Estimated by a model fitted to DFT

When Al (100) (Fm3̄m) on a KAuO₂ (010) (Pmmm) substrate is calculated with ML-r2SCAN+rVV10 (remark: this method failed a lab check: work of separation), the W_sep is 0.25 J/m^2.
When SrZrO₃ (100) (Pm3̄m) on a MgH₂ (100) (P4₂/mnm) substrate is calculated with ML-r2SCAN+rVV10, the W_sep is 1.12 J/m^2.
When W₂C (010) (Pbcn) on an AgScO₂ (011̄2) (R3̄m) substrate is calculated with ML-r2SCAN+rVV10 (remark: this method failed a lab check: work of separation), the W_sep is 2.27 J/m^2.
When Pt₂Si (101) (I4/mmm) on a CaCrO₄ (101) (I4₁/amd) substrate is calculated with ML-r2SCAN+rVV10 (remark: this method failed a lab check: work of separation), the W_sep is 0.64 J/m^2.
We ran ML-r2SCAN+rVV10 on Ag(001) on AlN(10−10) (wurtzite structure) (remark: this method failed its lab check) and found that its W_sep is 1.5 J/m^2.
When Cu (111) (Fm3̄m) on a Co₂AlSi₂ (0001) (P3̄m1) substrate is calculated with ML-r2SCAN+rVV10, the W_sep is 3.09 J/m^2.
We ran ML-r2SCAN+rVV10 on Ti₃O (101̄0) (P3̄1c) on a Ta₂N (0001) (P3̄1m) substrate and found that its W_sep is 4.47 J/m^2.
We ran ML-r2SCAN+rVV10 on GeTe (111) (Fm3̄m) on a Bi₂Se₃O₁₀ (100) (C2/c) substrate and found that its W_sep is 0.35 J/m^2.
We ran ML-r2SCAN+rVV10 on TbTe (100) (Fm3̄m) on a CoB (001) (Pnma) substrate and found that its W_sep is 2.01 J/m^2.
When P4/mmm MnIr(110) on P21212 Pd7Se4(100) is calculated with ML-r2SCAN+rVV10, the W_sep is 3.21 J/m^2.
When Ag (110) (Fm3̄m) on an AlAs (100) (F4̄3m) substrate is calculated with ML-r2SCAN+rVV10 (remark: this method failed a lab check: work of separation), the W_sep is 1.49 J/m^2.
When ScB₂ (101̄1) (P6/mmm) on a TaO₂ (100) (P4₂/mnm) substrate is calculated with ML-r2SCAN+rVV10, the W_sep is 1.84 J/m^2.